Estimates from a network trained on simulations for real and hypothetical materials (not calculations)

Calculations on hexagonal Ta4AlC3(0001)/cubic Rb2O(110), coincidence cell 4 with ML-r2SCAN+rVV10 yield a minimum distance across the interface d_min of 1.90 Å.
Calculations on hexagonal MoP(10-10)/tetragonal Hf5Te4(110), coincidence cell 2 with ML-r2SCAN+rVV10 yield a minimum distance across the interface d_min of 2.57 Å.
Calculations on Fm-3m SrO(100) on P-3m1 CaCd2As2(0001) with ML-r2SCAN+rVV10 yield a minimum distance across the interface d_min of 2.30 Å.
Calculations on cubic Fe3Si(111)/monoclinic BiVO4(110) with ML-r2SCAN+rVV10 yield a minimum distance across the interface d_min of 1.82 Å.
With ML-r2SCAN+rVV10, we obtain for Fm-3m Au(110) on Pm-3m SrTiO3(100), fit 2 a minimum distance across the interface d_min of 2.28 Å.
With ML-r2SCAN+rVV10, we obtain for I41md NbAs(001) on I4/mcm TiSb2(101) a minimum distance across the interface d_min of 2.68 Å.
Calculations on hexagonal Zn(0001)/hexagonal NbN(10-10) with ML-r2SCAN+rVV10 yield a minimum distance across the interface d_min of 2.09 Å.
Calculations on cubic LaCd(100)/tetragonal SrBr2(001) with ML-r2SCAN+rVV10 yield a minimum distance across the interface d_min of 3.06 Å.
Calculations on P-62m Pd2Si(11-21) on I41md NbAs(001) with ML-r2SCAN+rVV10 yield a minimum distance across the interface d_min of 2.53 Å.
With ML-r2SCAN+rVV10, we obtain for tetragonal CaZnF4(001)/cubic SiGe(110) a minimum distance across the interface d_min of 1.69 Å.
Calculations on tetragonal AlInP2(112) [zincblende (110)]/cubic MgCu2(111) with ML-r2SCAN+rVV10 yield a minimum distance across the interface d_min of 2.23 Å.
Calculations on I4122 CdAs2(100) on I-42d SiO2(110), fit 2 with ML-r2SCAN+rVV10 yield a minimum distance across the interface d_min of 2.03 Å.